Machine-learning estimates, not calculations

C substituting for Ga next to a Ga interstitial in wurtzite GaN was studied in ML-estimated HSE06 (remark: shallow levels aren't counted), where its +1/0 level, VBM-referenced equals 2.88 eV.
The Hf_Si-Zn_Si pair in β-Si3N4 [P63/m] was studied in ML-predicted HSE06, where its energy lowering upon pairing, Hf_Si(0) + Zn_Si(0) → Hf_Si–Zn_Si(0) equals 0.41 eV.
Within surrogate r2SCAN, interstitial vanadium diffusion in LaAlO3 (LAO) [R-3c] (rhombohedral, +1 charge state) is found to have a migration barrier of 1.61 eV.
Within ML-predicted HSE06, a C atom occupying a S site next to Li in place of one Mo atom in bulk 2H-MoS2 is found to have a binding energy associated with C_S(0) + Li_Mo(-1) → C_S–Li_Mo(-1) of 1.4 eV.
Within estimated HSE06, substitutional scandium on the hafnium sublattice next to silicon at a hafnium site in monoclinic HfO2 is found to have a binding energy with pair and constituents neutral of 0.68 eV.
Within estimated HSE06, a complex of S replacing an O atom and a V_Al vacancy in α-Al2O3 (remark: shallow levels aren't counted) is found to have a +4/+3 thermodynamic level (from VBM) of 0.5 eV.
Within ML-estimated HSE06, a nearest-neighbor pair of a H interstitial and C substituting for O in Si2N2O [Cmc21] is found to have a binding energy (positive if they attract) (Fermi level at mid-gap) of 3.45 eV.
The vanadium interstitial paired with a substitutional In impurity in silicon was studied in estimated HSE06 hybrid DFT, where its pair binding energy (positive = bound) for In_Si⁻ + vanadiumᵢ²⁺ -> (In_Si-vanadiumᵢ)⁺ equals 1.12 eV.
Ge on Zr's site next to P on O's site in monoclinic ZrO2 was studied in ML-estimated HSE06, where its binding energy of the complex formed via Ge_Zr(0) + P_O(+3) → Ge_Zr–P_O(+3) equals 2.58 eV.
An extra Cu atom between lattice sites as a nearest neighbour of a single F interstitial in zinc-blende ZnSe was studied in ML-estimated HSE06, where its energy lowering upon pairing, Cu_i(+1) + F_i(-1) → Cu_i–F_i(0) equals 0.61 eV.
Within surrogate HSE06, a nearest-neighbor pair of Lu replacing a Si atom and a Li_Si substitution in quartz (SiO2) [P3221] (remark: shallow levels aren't counted) is found to have an energy of the -3/-4 transition above the valence band top of 5.4 eV.
Within ML-HSE06, a nearest-neighbor pair of Lu replacing a Si atom and substitutional Fe on the Si sublattice in HfSiO4 [I41/amd] is found to have a binding energy with the Fermi level at the conduction band's bottom of -0.6 eV.
Within estimated HSE06, the In_Ge-Mo_Ge pair in quartz-type GeO2 is found to have a complex binding energy, In_Ge(-1) + Mo_Ge(+2) → In_Ge–Mo_Ge(+1) of 1.69 eV.
H migration by the vacancy mechanism in SiC [P63mc] (4H, on Si's site, paired with a vacancy of Si, charge +1) was studied in ML-r2SCAN, where its migration barrier equals 4.28 eV.
A nearest-neighbor pair of a C atom at an interstitial site and Ge at a Zn site in zinc-blende ZnS was studied in surrogate HSE06, where its reaction energy gain for Ge_Zn(+1) + C_i(0) → Ge_Zn–C_i(+1) equals 1.33 eV.
Ba on In's site next to Zn on In's site in zinc-blende InP was studied in surrogate HSE06, where its charge-conserving binding energy for Ba_In(-1) + Zn_In(-1) → Ba_In–Zn_In(-2) equals -0.1 eV.
Within ML-predicted HSE06, Sc on Al's site next to Y on Al's site in wurtzite AlN is found to have a binding energy of the +1 complex of 0 eV.
Within ML-estimated HSE06, one Te atom in place of a host O atom next to the La vacancy in hexagonal La2O3 (remark: shallow levels aren't counted) is found to have a transition level below conduction band (-1/-3) of 2.59 eV.
Within ML-predicted r2SCAN, mobile interstitial Hf, q = +4 in fluorite CaF2 is found to have an activation energy for migration of 2.89 eV.
The 0 state of Ge_Mg + V_Mg complex in rock-salt MgO was studied in ML-r2SCAN, where its activation energy for migration equals 2.57 eV.
Interstitially diffusing Fe [0] in C (diamond-cubic) was studied in estimated r2SCAN, where its activation energy for migration equals 1.66 eV.
Ti on B's site next to Y on B's site in cubic BN was studied in estimated HSE06 (remark: shallow levels aren't counted), where its 0/-1 charge-state transition energy above the VBM equals 4.95 eV.
Within ML-estimated HSE06, a nearest-neighbor pair of a missing oxygen atom and tantalum on the gallium site in β-Ga2O3 is found to have a binding energy for Ta_Ga(+2) + v_O(+2) → Ta_Ga–v_O(+4) of -1.37 eV.
Within surrogate HSE06, the nearest-neighbour pair of the Y-on-Hf substitution and one Li atom in place of a host Zr atom in HfZrO4 [Pc] (an ordered alloy) (remark: shallow levels aren't counted) is found to have a 0/-1 level, VBM-referenced of 1.12 eV.
A vacancy on the Ge sublattice adjacent to Te substituting for Ge in diamond-cubic Ge [Fd-3m] was studied in estimated HSE06, where its fixed-charge binding energy (q = +1) equals 1.75 eV.
Within ML-predicted HSE06, arsenic migration by the interstitial mechanism in YF3 [Pnma] (orthorhombic, charge +1) is found to have a migration barrier of 0.99 eV.
W on In's site next to Zr on In's site in InGaZnO4 [P2/m] (an ordered alloy) was studied in ML-predicted HSE06 (remark: shallow levels aren't counted), where its transition level above valence band (+3/+2) equals 2.37 eV.
Within ML-estimated HSE06, C at a site normally held by Te paired with a single Al atom replacing Cd at nearest-neighbour distance in zinc-blende CdTe is found to have a binding energy (Fermi level at the valence band's top) of 0.23 eV.
F at a site normally held by P and a single Zn atom replacing Ga side by side in zinc-blende GaP was studied in estimated HSE06 (remark: shallow levels aren't counted), where its transition level above valence band (+1/0) equals 1.43 eV.
Within ML-predicted HSE06, the As_O-B_In pair in bixbyite In2O3 is found to have a binding energy when E_F lies at the host's own trapped hole's level of 1.86 eV.
Within surrogate r2SCAN, Br migration by the vacancy mechanism in GaAs [F-43m] (zinc-blende, on As's site, paired with a vacancy of As, charge +1) is found to have a long-range migration barrier of 2.6 eV.
Hf replacing Ga paired with the vanadium interstitial in CuAu-I ordered InGaAs2 [#115] (ordered alloy phase) was studied in ML-estimated hybrid DFT (HSE06), where its pair binding energy ((Hf(Ga)-vanadium(i))[0] formed from Hf(Ga)[+] + vanadium(i)[+] + 2 e⁻, positive = bound) equals 0.12 eV.